1. RhAg3 (Pm-3m): ML-r2SCAN meta-GGA bare plasma frequency ωpl 5.20 eV
2. interface of In0.6875Ga0.3125As0.75P0.25 with Zn0.125Mg0.875S0.3125Se0.6875 (substrate: InP(001)): ML-HSE06 + SOC (remark: this method failed a lab check) VBM of In0.6875Ga0.3125As0.75P0.25 relative to Zn0.125Mg0.875S0.3125Se0.6875 1.68 eV